Calculated results with some random noise added

| Formula | Space group | System | Functional | Remark | Binding energy E_b (positive means attraction) for (Mg_Hf–Mg_Hf)′′ formed from Mg_Hf′′ + Mg_Hf^{×} [eV] |
|---|---|---|---|---|---|
| hafnium(IV) oxide | Pca21 | Mg–Mg defect pair (Mg_Hf–Mg_Hf) | approximate HSE06 | the host may rearrange around Mg_Hf(0) | 1.11 |